Estimated by a model fitted to DFT

When the tetragonal NbP(001)/perovskite KMgH₃(110) interface is calculated with ML-estimated r2SCAN+rVV10 (remark: this method failed a lab check: work of separation), the work of separation is 2.17 J/m².